Estimates from a network trained on simulations for real and hypothetical materials (not simulated directly):

formula & space group & system & functional & remark & result \\
\hline
magnesium scandium selenide & No. 227 & Fe_Mg center & ML-r2SCAN with HSE06 band edges & further charges may be stable & (0/1-) acceptor level above the valence band 1.99 eV \\
NbW₃C₃N & No. 25 & (110) face & ML-r2SCAN meta-GGA & - & surface formation energy 3.56 J/m2 \\
SrZn(SO₃)₂ & No. 14 & - & ML-r2SCAN meta-GGA & - & high-frequency relative permittivity 2.77 \\
Zr₃GeO₈ & No. 8 & - & ML-r2SCAN meta-GGA & - & conduction-band effective mass 2.11 m_e \\
YAu₆Sn intermetallic & No. 12 & - & ML-r2SCAN meta-GGA & - & elastic shear modulus 18.4 GPa \\
wolfram & No. 141 & dilute Si dopant & ML-r2SCAN meta-GGA & - & solution energy relative to the elemental solute 0.49 eV \\
InGaS3 & Cmc21 & Sn on In's site & ML-HSE06 hybrid DFT & further charges may be stable & (1+/0) donor level above the valence band 2.05 eV \\
calcium bismuth hafnium oxide CaBi₂HfO₆ & No. 146 & Nb_Hf center & ML-r2SCAN with HSE06 band edges & further charges may be stable & (0/1-) acceptor level above the valence band 3.24 eV \\
DyTl₂Zn₃Hg₄B₂ & No. 13 & - & ML-r2SCAN meta-GGA & - & enthalpy of formation -0.08 eV per atom \\
AlAgS₂O₈ & No. 14 & - & ML-r2SCAN+U and HSE06 & - & high-frequency relative permittivity 2.59 \\
Ca (111)/W-terminated W₂B (001) interface & - & - & ML-r2SCAN+rVV10 & this method failed a lab check & work of separation W_sep 2.38 J/m2 \\
Ag₂ZrS₂Se & No. 12 & (201̄) face & ML-r2SCAN meta-GGA & - & E_vac − E_VBM 5.75 eV \\